Machine-learning estimates, not calculations

Compound  Space group  System  Method  Remark  Result
tetragonal germanium(IV) oxide  -  interstitial Cl atom next to the Ge vacancy  estimated HSE06  shallow levels aren't counted  (2+/+) level relative to the valence band maximum 0.45 eV
α-Al2O3  R-3c  C on Al's site next to interstitial Ni  surrogate HSE06  shallow levels aren't counted  (2+/+) level relative to the valence band maximum 2.92 eV
cubic diamond (carbon)  -  interstitial Ni atom next to an interstitial Na atom  surrogate HSE06  shallow levels aren't counted  (0/−) level relative to the valence band maximum 5.09 eV
Si (elemental silicon)  -  interstitial N atom next to an interstitial Co atom  ML-HSE06  shallow levels aren't counted  (+/0) level relative to the valence band maximum 0.19 eV